Estimated by a model fitted to DFT

crystal & case & theory & remark & transition level above valence band (+2/+1) [eV] \\
\hline
monoclinic hafnium oxide & defect pair of La at the Hf position and F at the O position (La$_{Hf}$–F$_{O}$) & estimated HSE06 hybrid DFT & shallow levels aren't counted & 0.2 \\